ML-r²SCAN, quasi-harmonic to first order predicts that aragonite-type lanthanum orthoborate has an α_V/3 at room temperature (r2SCAN) of 11.2 10⁻⁶/K.
ML-r²SCAN+rVV10 with HSE06 band edges predicts that the point defect Sb_S in monoclinic KFeCoGeS5 in P2/m (in the growth that favours it most) (remark: further charges may be stable) has a ΔH_f (E_F = E_VBM + E_g/2) of 1.84 eV.
ML-r²SCAN with HSE06's shift gives a-(TiO2)0.78(La2O3)0.22 (remark: a learned potential made the glass; this method failed a lab check) a predicted optical gap E_opt from Tauc extrapolation of 4.35 eV.
ML-DFT (r2SCAN) gives cubic Sm5Ag8In3 in Pm-3m an unscreened plasma frequency of 3.24 eV.
ML-r²SCAN+rVV10 with HSE06 band edges gives the interface between Ni(111) and spinel-structured MgAl2O4(001) a barrier height Φ_Bn of 3.33 eV.
ML-DD-r²SCANH with spin-orbit coupling gives Rb6Zn13O16 in P-43n a predicted energy band gap of 3.85 eV.
ML-r²SCAN+rVV10 gives amorphous In34Zn28Ga26W12 oxide (remark: a learned potential made the glass) a Young's modulus of 93 GPa.
ML-DFT (r2SCAN) gives hexagonal Pd3NiRu2Sc3 in P-62m a predicted energy band gap of 0.00 eV.
ML-r²SCAN+rVV10 gives a P-4m2 AlInP2(100) [zincblende (110)]/R-3 La4Ti3O12(0001) stack (remark: this method failed a lab check) a work of separation W_sep of 1.22 J m⁻².
ML-r²SCAN+rVV10 predicts that Nb0.73La0.16Bi0.07Al0.04Ox glass (remark: a learned potential made the glass) has a Young's modulus of 70 GPa.
ML-DFT (r2SCAN) predicts that monoclinic C6H5N3 (1 1 -2) in P2_1/m (from the bulk band edges) has a valence band maximum below the vacuum level of 6.18 eV.
ML-r²SCAN+rVV10 with HSE06 band edges gives P42/mnm FeGa3(001) on Pbcm PbO(100), fit 2 a valence band offset of FeGa3 with respect to PbO of 1.79 eV.
ML-DFT (r2SCAN) gives orthorhombic Ti6NbPd5 in Immm a bulk elastic modulus of 158 GPa.
ML-DFT (r2SCAN) gives a-(HfO2)0.93(La2O3)0.07 (remark: a learned potential made the glass) a low-frequency dielectric constant of 20.0.
ML-DFT (r2SCAN) predicts that monoclinic Si5Sb3Au5 in P2_1/m has an electron-phonon resistivity at 300 K of 47 uOhm cm.
ML-hybrid DFT (HSE06) predicts that the point defect N_Br in orthorhombic Li5NIBr in Imm2 (remark: further charges may be stable) has a (-1/0) charge transition level above the VBM of 1.02 eV.
ML-r²SCAN+rVV10 with HSE06 band edges gives N on S's site in RbKHfS3 in C2/c (remark: further charges may be stable) a (-1/0) charge transition level above the VBM of 0.91 eV.
an ML model of a dielectric-dependent hybrid + SOC gives YInO3/K0.5Na0.5Nb0.5Sb0.5O3 on KNbO3(001) (remark: this method failed a lab check) a valence band offset of YInO3 with respect to K0.5Na0.5Nb0.5Sb0.5O3 of 0.44 eV.
ML-r²SCAN+rVV10 gives a-Sn13P87 (at.%) (remark: a learned potential made the glass) a Young's modulus of 41.0 GPa.
ML-DFT (r2SCAN) gives orthorhombic GeMn2Ir3 in Cmmm an unscreened plasma frequency of 3.34 eV.
ML-r²SCAN with HSE06 band edges predicts that the point defect F_Se in monoclinic NiGaSeS in Cc (remark: further charges may be stable) has a (0/+1) charge transition level above the VBM of 0.93 eV.
ML-DFT (r2SCAN) gives the (100) surface of Sr4Ca11RuO16 in Pmmm a valence band maximum below the vacuum level of 2.23 eV.
ML-r²SCAN+D3 predicts that amorphous Ge41Ga22Se37 (remark: a learned potential made the glass) has a predicted energy gap excluding band tails of 1.50 eV.
ML-DFT (r2SCAN) predicts that rhombohedral Al2RhCu3 (11-23) in R-3m has an electron work function of 4.54 eV.